Approximate values from a learned model for possibly hypothetical materials

We ran ML-HSE06 + spin-orbit coupling on the CdS0.375Se0.5625Te0.0625–Al0.25Ga0.75Sb heterointerface, coherently strained to (001)-oriented GaSb (remark: this method failed a lab check) and found that its valence band offset E_v(CdS0.375Se0.5625Te0.0625) − E_v(Al0.25Ga0.75Sb) is -1.37 eV.
We ran ML-HSE06 + spin-orbit coupling on the germanium–In0.1875Ga0.8125As0.3125P0.6875 heterointerface, coherently strained to (001)-oriented GaAs (remark: this method failed a lab check) and found that its valence band offset E_v(Ge) − E_v(In0.1875Ga0.8125As0.3125P0.6875) is 0.79 eV.
When the gallium arsenide–In0.9375Ga0.0625As0.3125P0.6875 heterointerface, coherently strained to (001)-oriented InP is calculated with ML-HSE06 + spin-orbit coupling (remark: this method failed a lab check), the valence band offset E_v(GaAs) − E_v(In0.9375Ga0.0625As0.3125P0.6875) is 0.41 eV.
We ran ML-HSE06 + spin-orbit coupling on the gallium antimonide–In0.6875Al0.3125As0.4375P0.5625 heterointerface, coherently strained to (001)-oriented ZnTe (remark: this method failed a lab check) and found that its valence band offset E_v(GaSb) − E_v(In0.6875Al0.3125As0.4375P0.5625) is 0.84 eV.